Estimated by a model fitted to DFT

Formula & Functional & Ideal work of separation (W_sep) [J m⁻²] \\
\hline
I-42d CdSnP2(101) on P3121 Te(10-10) & ML-r2SCAN+rVV10 & 0.6 \\
cubic VN(100) on CaCu5-type YCo5(10-10) & ML-r2SCAN+rVV10 & 2.5 \\